Crystal  Functional  Remark  low-frequency dielectric constant
amorphous Al68Si32 oxynitride with 11% N  ML-r2SCAN meta-GGA  a learned potential made the glass  7.47